Surrogate-model predictions

With ML-r2SCAN, we obtain for substitutional Fe on the Si sublattice diffusing with a Si vacancy in charge state +3 in SiC (3C) an energy barrier for diffusion (excluding formation) of 5.84 eV.
With ML-estimated r2SCAN, we obtain for diffusing Si interstitials carrying total charge 0 in monoclinic ZrO2 a migration barrier of 2.38 eV.
With ML-HSE06, we obtain for substitutional S on the O site immediately neighbouring an empty O lattice site in InGaZnO4 [P2/m] (an ordered alloy) (remark: shallow levels aren't counted) a +6/+4 level relative to the VBM of 0.02 eV.
Calculations on a nearest-neighbor pair of Sn replacing a Si atom and Nb on the Si site in α-quartz SiO2 [P3221] with ML-predicted HSE06 (remark: shallow levels aren't counted) yield a location of ε(0/-1) above the valence band edge of 5.4 eV.
With ML-predicted HSE06, we obtain for fluorine substituting for oxygen paired with interstitial lithium in HfO2 [Pca21] a binding energy (positive if they attract) (F_O(-1) + Li_i(-2) + e⁻ → F_O–Li_i(-4)) of 1.03 eV.
With estimated HSE06, we obtain for the first-neighbour pair formed by a single S atom replacing C and the F_i defect in C [Fd-3m] a complex binding energy, S_C(+1) + F_i(-1) → S_C–F_i(0) of 1.83 eV.
With estimated HSE06, we obtain for a complex of K at an interstitial site and Te occupying one F site at nearest-neighbour separation in fluorite CaF2 (remark: shallow levels aren't counted) a +2/+1 level below the conduction band minimum of 6.13 eV.
With ML-HSE06, we obtain for a complex of Al substituting for Ti and a Be atom occupying a Sr site in tetragonal SrTiO3 a binding energy when E_F lies at the host's own trapped hole's level of 0.37 eV.